A fitted model's guesses for possibly hypothetical materials:

Mn2CoCuO (P4/mmm) / ML-DFT-r2SCAN / spin polarization of the current 30 %
Hf8YCe7Si8 (I41md, no. 109) / ML-DFT-r2SCAN / spin polarization of the current -19 %